monoclinic LiGaW2O8 (P2/c, #13), Cl atom occupying an O lattice site by ML-HSE06 hybrid DFT (remark: further charges may be stable) → (+/0) CTL above the VBM 3.69 eV
InGaAs (In content 56.25%)/In0.1875Ga0.8125As0.5Sb0.5 interface on a (001) InP substrate by ML-HSE06+SOC (remark: this method failed a lab check) → CBO (second layer − the first layer) 0.40 eV